These calculated values have been blurred a little, so none is exact

ordered Si₀.₅Ge₀.₅ in F-43m, No. 216, diffusion of interstitial Fe, ordered zinc-blende, neutral, unpaired electrons: 2 / approximate r2SCAN meta-GGA (remark: The search reached its limit of time before it had tried every likely hop, so a lower path is likelier than usual) / migration barrier in all three dimensions: 0.88 eV
α-Al2O3 in R-3c, C on Al's site next to La on Al's site / approximate HSE06 hybrid DFT (remark: C_Al–La_Al(-3) has rearranged away from the named sites; the host may rearrange around C_Al(-3)) / binding energy of the complex (positive if bound) for (C_Al–La_Al)³⁻ from C_Al³⁻ + La_Al⁰: 0.91 eV
zinc monoxide (ZnO), pair made of In substituting for Zn and Cu substituting for Zn / approximate HSE06 hybrid DFT / (0/+) defect level above the top of the valence band: 2.88 eV
monoclinic hafnium(IV) oxide, pair made of Sn substituting for Hf and Nb substituting for Hf / approximate HSE06 hybrid DFT / binding energy of the complex (positive if bound) for E_F at the CBM: -0.14 eV
trisilicon tetranitride (Si₃N₄) in P6₃/m, No. 176, diffusion of interstitial Na, β-phase, +1 charge state / approximate HSE06 hybrid DFT / [0 0 1] migration barrier: 0.13 eV
indium monophosphide (InP), pair made of a missing In atom and Si substituting for In / approximate HSE06 hybrid DFT (remark: Si_In–v_In can rearrange into a lower defect) / (2−/−) defect level above the top of the valence band: 0.83 eV
elemental tantalum (Ta) in Im-3m, No. 229, v_Ta-mediated Zr_Ta diffusion, bcc / approximate r2SCAN meta-GGA / migration barrier in all three dimensions: 0.78 eV
wurtzite GaN in P63mc, F on N's site next to P on N's site / approximate HSE06 hybrid DFT / binding energy of the complex (positive if bound) for neutral defects: 1.04 eV
rhombohedral lanthanum aluminium oxide, pair made of Sr substituting for La and Ca substituting for La / approximate HSE06 hybrid DFT / binding energy of the complex (positive if bound) for (Ca_La–Sr_La)⁺ from Ca_La⁺ + Sr_La⁰: 0.21 eV
2H-moly disulfide, pair made of a missing Mo atom and C substituting for S / approximate HSE06 hybrid DFT (remark: C_S–v_Mo can rearrange into a lower defect) / binding energy of the complex (positive if bound) for E_F at the VBM: 2.58 eV
AlAs in F-43m, Au migration by the interstitial mechanism, zinc-blende, charge +1 / approximate r2SCAN meta-GGA / migration barrier in all three dimensions: 0.56 eV
indium gallium zinc oxide (InGaZnO₄) in P2/m, No. 10, pair made of a missing In atom and Sn substituting for Ga, ordered alloy / approximate HSE06 hybrid DFT (remark: Sn_Ga–v_In(+2) can rearrange into a lower defect; the host may rearrange around Sn_Ga–v_In(+2); a lower state of Sn_Ga–v_In(+2) may be missing; Sn_Ga–v_In can rearrange into a lower defect; the host may rearrange around v_In(0)) / binding energy of the complex (positive if bound) for (Sn_Ga–v_In)²⁺ from Sn_Ga⁺ + v_In⁰ + h⁺: 0.8 eV